These notes report only estimates from a machine-learned model of what the named methods would give, not calculations or measurements. Some random noise has been added.

We report the ML-predicted r2SCAN+rVV10 work of separation (relaxed separated slabs minus the joined interface, per unit area, with the impurity on its preferred side) for Ag(001) on wurtzite-type ZnO(10-10) with B at a dose of 4.0e14 cm^-2 where the two meet (remark: this method failed a lab check: a work of adhesion's change between two substrates) as about 1.4 J/m².
Entry for a vacancy whose nearest neighbours include two Sn in diamond-cubic Ge (Fd-3m) (remark: all defects neutral): ML-predicted hybrid DFT (HSE06) total cluster binding energy = 1.0 eV.
The ML-predicted hybrid DFT (HSE06) number for the association energy for neutral pair from neutral constituents (positive if bound) of a complex of tantalum at an interstitial site and chromium at an interstitial site (Ta_i–Cr_i) in α-germanium is 1.99 eV.
In the case of the In(101)/Mo-terminated CuAl2-type Mo2B(001) junction incorporating an amount of O equivalent to 0.20 ML (remark: not checked against measurements), the film-substrate work of separation (including relaxation, with the impurity remaining on the surface where it is more stable) from ML-predicted DFT (r2SCAN) is 1.95 J/m².
For a substitutional Bi atom at the interface between Ga and Si(111) (remark: an idealized interface), the energy of segregation (dopant at the optimal interface site minus dopant in the semiconductor) at the ML-predicted DFT (r2SCAN) level of theory is -1.7 eV.
Property: interface segregation energy (referenced to the dopant inside the semiconductor, negative if the best interface site attracts it); system: the TaPd3/Ge(001) interface with Fe at an interstitial site (remark: an idealized interface); ML-predicted DFT (r2SCAN) value: -2.0 eV.
With the ML-predicted DFT (r2SCAN) functional, the relaxed separation energy per unit area for the Nb(110)/rock salt-type HfN(110) boundary decorated with Zr at a coverage of 0.45 ML (remark: not checked against measurements) works out to 3.0 J/m².
With exchange and correlation described by ML-predicted hybrid DFT (HSE06), the association energy (positive means attraction) for neutral pair from neutral constituents for a vacancy of N next to interstitial Mn in BN (F-43m) is 5.6 eV.
